Values estimated by a neural network for known or invented materials (not calculations):

TlCd3TiTa3O14 (R-3m) | ML-r2SCAN | hole mass (in the ab plane): 2.74 m_e
In8SiAs3Te4 (R-3m, No. 166) | ML-r2SCAN+rVV10 | colour CIELAB (L*): 79.5
La5RhPt2 (Pbam) | ML-r2SCAN | highest plasma frequency: 2.70 eV
Pt5WCa2B2 (P4/mbm, No. 127) | ML-r2SCAN | least unscreened plasma energy over polarisations: 2.87 eV